Rough figures, taken from calculations and perturbed at random.

Next is Be on Ga's site next to Sn on In's site in CuAu-I ordered InGaAs2 (P-4m2, an ordered alloy) (remark: Be_Ga–Sn_In(0) can rearrange into a lower defect), where approximate hybrid DFT (HSE06) puts the binding energy (positive if they attract) (Fermi level at mid-gap) at 0.51 eV.
Note on F on O's site next to a vacancy of O in HfSiO4 (I41/amd): binding energy (positive if they attract) (between neutral defects) with approximate hybrid DFT (HSE06) is about 0.7 eV.
Next is a (20-23) grain boundary in ruthenium with oxygen occupying interstitial position 3, where approximate r²SCAN (Ansatz, on a learned potential's structure, mesh ang: 32) puts the segregation energy per defect at about -1.30 eV.
The approximate HSE06 with spin–orbit coupling data give the hole barrier from the first layer into the second for the interface of Al₀.₃₇₅In₀.₆₂₅As with In₀.₅₆₂₅Al₀.₄₃₇₅As₀.₇₅Sb₀.₂₅ grown on In₀.₅Ga₀.₅As(001) as about -0.35 eV.
Property: metastable transition level above valence band (+4/+3); system: O on C's site next to O on C's site in 4H-SiC (P63mc) (remark: O_C–O_C(+4) may not be converged); approximate hybrid DFT (HSE06) value: about 1.35 eV.
System: Mg on Ga's site next to Te on P's site in zinc-blende GaP (F-43m); functional: approximate hybrid DFT (HSE06); binding energy (positive if they attract) (between neutral defects): 2.44 eV.
Approximate HSE06 with spin–orbit coupling puts the hole barrier from the first layer into the second for the interface of In₀.₆₈₇₅Ga₀.₃₁₂₅As₀.₃₇₅P₀.₆₂₅ with InP grown on InP(001) at about 0.12 eV.
